ML estimates for known or invented materials (not simulated directly):

ML-HSE06 + SOC gives GaAs0.9375Sb0.0625/In0.5Al0.1875Ga0.3125P on InAs(001) (remark: this method failed a lab check) a barrier height for electrons going from GaAs$_{0.9375}$Sb$_{0.0625}$ to In$_{0.5}$Al$_{0.1875}$Ga$_{0.3125}$P of 0.51 eV. ML-HSE06 + SOC gives the GaSb–In$_x$Al$_{1-x}$As (x = 0.6875) heterointerface, (110) orientation, at the in-plane lattice constant of InP (remark: this method failed a lab check) a barrier height for electrons going from GaSb to In$_{0.6875}$Al$_{0.3125}$As of -0.41 eV. ML-HSE06 + SOC gives Hg0.0625Zn0.9375S0.5Te0.5/GaAs on GaAs(001) (remark: this method failed a lab check) a barrier height for electrons going from Hg$_{0.0625}$Zn$_{0.9375}$S$_{0.5}$Te$_{0.5}$ to GaAs of -0.35 eV. ML-HSE06 + SOC predicts that In0.8125Al0.1875As/In0.1875Ga0.8125P on AlAs0.4375P0.5625(001) (remark: this method failed a lab check) has a barrier height for electrons going from In$_{0.8125}$Al$_{0.1875}$As to In$_{0.1875}$Ga$_{0.8125}$P of 0.61 eV. ML-HSE06 + SOC gives the Si$_{0.25}$Ge$_{0.65625}$Sn$_{0.09375}$–Si$_{1-x}$Ge$_x$ (x = 0.59375) heterointerface, (001) orientation, at the in-plane lattice constant of Si (remark: this method failed a lab check) a barrier height for electrons going from Si$_{0.25}$Ge$_{0.65625}$Sn$_{0.09375}$ to Si$_{0.40625}$Ge$_{0.59375}$ of 0.01 eV. ML-HSE06 + SOC gives Al0.125Ga0.875As/Si0.3125Ge0.6875 on Si0.25Ge0.75(001) (remark: this method failed a lab check) a barrier height for electrons going from Al$_{0.125}$Ga$_{0.875}$As to Si$_{0.3125}$Ge$_{0.6875}$ of -0.10 eV. ML-HSE06 + SOC gives the GaAs–CdSe heterointerface, (001) orientation, at the in-plane lattice constant of GaAs (remark: this method failed a lab check) a barrier height for electrons going from GaAs to CdSe of -0.60 eV. ML-HSE06 + SOC predicts that the Zn$_x$Cd$_{1-x}$Se (x = 0.3125)–Hg$_{0.375}$Mg$_{0.625}$S$_{0.4375}$Se$_{0.5625}$ heterointerface, (001) orientation, at the in-plane lattice constant of InP (remark: this method failed a lab check) has a barrier height for electrons going from Zn$_{0.3125}$Cd$_{0.6875}$Se to Hg$_{0.375}$Mg$_{0.625}$S$_{0.4375}$Se$_{0.5625}$ of 0.02 eV. ML-HSE06 + SOC gives the In$_x$Al$_{1-x}$Sb (x = 0.8125)–Al$_{0.75}$Ga$_{0.25}$As$_{0.0625}$Sb$_{0.9375}$ heterointerface, (001) orientation, at the in-plane lattice constant of InAs (remark: this method failed a lab check) a barrier height for electrons going from In$_{0.8125}$Al$_{0.1875}$Sb to Al$_{0.75}$Ga$_{0.25}$As$_{0.0625}$Sb$_{0.9375}$ of 0.39 eV. ML-HSE06 + SOC predicts that the In$_{0.75}$Al$_{0.25}$As$_{0.9375}$P$_{0.0625}$–In$_{0.25}$Al$_{0.75}$As$_{0.8125}$Sb$_{0.1875}$ heterointerface, (001) orientation, at the in-plane lattice constant of In$_{0.25}$Ga$_{0.75}$As (remark: this method failed a lab check) has a barrier height for electrons going from In$_{0.75}$Al$_{0.25}$As$_{0.9375}$P$_{0.0625}$ to In$_{0.25}$Al$_{0.75}$As$_{0.8125}$Sb$_{0.1875}$ of 0.61 eV. ML-HSE06 + SOC gives the In$_x$Ga$_{1-x}$As (x = 0.4375)–In$_{0.3125}$Al$_{0.6875}$As$_{0.625}$Sb$_{0.375}$ heterointerface, (001) orientation, at the in-plane lattice constant of Al$_{0.5}$Ga$_{0.5}$Sb (remark: this method failed a lab check) a barrier height for electrons going from In$_{0.4375}$Ga$_{0.5625}$As to In$_{0.3125}$Al$_{0.6875}$As$_{0.625}$Sb$_{0.375}$ of 0.91 eV. ML-HSE06 + SOC gives the InAs–Hg$_{0.1875}$Mg$_{0.8125}$S$_{0.75}$Te$_{0.25}$ heterointerface, (001) orientation, at the in-plane lattice constant of InP (remark: this method failed a lab check) a barrier height for electrons going from InAs to Hg$_{0.1875}$Mg$_{0.8125}$S$_{0.75}$Te$_{0.25}$ of 0.77 eV. ML-HSE06 + SOC predicts that GaAs0.6875P0.3125/InP on ZnSe0.75Te0.25(110) (remark: this method failed a lab check) has a barrier height for electrons going from GaAs$_{0.6875}$P$_{0.3125}$ to InP of 0.03 eV. ML-HSE06 + SOC predicts that InP/In0.4375Al0.125Ga0.4375As0.75Sb0.25 on InP(001) (remark: this method failed a lab check) has a barrier height for electrons going from InP to In$_{0.4375}$Al$_{0.125}$Ga$_{0.4375}$As$_{0.75}$Sb$_{0.25}$ of -0.06 eV. ML-HSE06 + SOC gives the In$_x$Al$_{1-x}$As (x = 0.375)–AlP$_{1-x}$Sb$_x$ (x = 0.5625) heterointerface, (001) orientation, at the in-plane lattice constant of InP (remark: this method failed a lab check) a barrier height for electrons going from In$_{0.375}$Al$_{0.625}$As to AlP$_{0.4375}$Sb$_{0.5625}$ of 0.02 eV. ML-HSE06 + SOC gives the In$_x$Ga$_{1-x}$As (x = 0.3125)–GaAs$_{1-x}$P$_x$ (x = 0.625) heterointerface, (001) orientation, at the in-plane lattice constant of GaSb (remark: this method failed a lab check) a barrier height for electrons going from In$_{0.3125}$Ga$_{0.6875}$As to GaAs$_{0.375}$P$_{0.625}$ of 0.32 eV.